Estimates for ideal, clean interfaces

compound; functional; remark; work of separation [J/m²]
film of orthorhombic ZrGe2(021) on hexagonal SrCuAs(11-20); ML-estimated r2SCAN+rVV10; this method failed a lab check: work of separation; 1.2
Fm-3m ScSb(100) on Pmn21 Te2SO7(010); ML-estimated r2SCAN+rVV10; this method failed a lab check: work of separation; 0.3
film of Chevrel-phase Mo3Te4(10-11) on kagome CoSn(20-21); ML-estimated r2SCAN+rVV10; -; 1.1
film of tetragonal MoSi2(110) on 413 MAX phase AlTi4N3(0001); ML-estimated r2SCAN+rVV10; -; 5
C2/c Ta6S(001) on I4/m Ti5Se4(110); ML-estimated r2SCAN+rVV10; -; 2.5
film of hexagonal Mg(0001) on trigonal SrMg2Sb2(10-11); ML-estimated r2SCAN+rVV10; this method failed a lab check: work of separation; 0.6
film of WC-type ZrTe(10-11) on orthorhombic W2C(111); ML-estimated r2SCAN+rVV10; -; 3.3
film of cubic LaNi2(111) on hexagonal Ti(10-10); ML-estimated r2SCAN+rVV10; -; 3.1
film of tetragonal ZrH2(101) on α-Pt2Si(100); ML-estimated r2SCAN+rVV10; -; 2.5
film of rhombohedral RbTmS2(10-14) on cubic GaAs(110); ML-estimated r2SCAN+rVV10; -; 0.6
film of bcc Cs(110) on orthorhombic Co2Si(101); ML-estimated r2SCAN+rVV10; -; 1.1
film of α-Ti3AlC2(0001) on tetragonal ZnGa2S4(100); ML-estimated r2SCAN+rVV10; this method failed a lab check: work of separation; 2.7
film of half-Heusler NbFeSb(110) on tetragonal ZnSnAs2(110); ML-estimated r2SCAN+rVV10; -; 2.4
film of orthorhombic BaMgF4(010) on rhombohedral TlBiS2(10-14); ML-estimated r2SCAN+rVV10; -; 0.5
film of hexagonal YB2(10-11) on C49 ZrSi2(001); ML-estimated r2SCAN+rVV10; -; 2.1
film of hexagonal Hf2S(0001) on cubic HfB12(111); ML-estimated r2SCAN+rVV10; -; 6.3
film of α-V3S(110) on cubic GaN(100); ML-estimated r2SCAN+rVV10; this method failed a lab check: work of separation; 4.3
I4/mmm In(101) on R-3m Ca2PI(10-14); ML-estimated r2SCAN+rVV10; this method failed a lab check: work of separation; 0.7
film of hexagonal Cr2AlC(0001) on tetragonal MoO2(100); ML-estimated r2SCAN+rVV10; -; 3.6
film of tetragonal NbPd3(001) on tetragonal LaCuOSe(102); ML-estimated r2SCAN+rVV10; this method failed a lab check: work of separation; 2.3
P-3m1 Ta2C(0001) on Pnma IrSi(010); ML-estimated r2SCAN+rVV10; -; 5.3